Estimates, from a fitted model

Columns: ML-estimated highest phonon frequency [cm⁻¹]; ML-estimated Young's modulus [GPa]; ML-estimated hardness [GPa]; ML-estimated mean atomic volume [Å³ per atom]
K2ZrSi2 (P4/mbm): 440 41.9 2.9 28
WSe1.88S0.12 (P63/mmc): 360 92 4.5 20
intermetallic EuGa2Bi2: 190 55 1.8 30
Cs6Mg3Sc2Se3O15: 780 71 3.9 17.4
CuAg4Pb2(FO2)2: 620 37.6 2.0 15.8
orthorhombic cesium silver selenide CsAgSe (Cmcm): 180 20.1 0.63 35
Cu2LiMn(CN)6: 2000 29.4 2.2 16.1
Bi0.91Sb0.09: 110 37.5 0.21 35
LiAg3(OsO3)2: 720 88 4.7 12.5
monoclinic CoTe2I (P2_1/c): 240 45.4 1.8 28
indium gallium antimonide In9Ga2Sb11: 200 59 2.9 33
ErCo3S6: 410 128 5.7 16.6
La3CBr4F: 540 45.6 2.4 27
AuCSN: 2300 17.8 1.7 19.5
N5FeO5: 1800 25.2 2.0 14.5
NiMnP1.9V0.1O7: 1200 134 6.9 11.1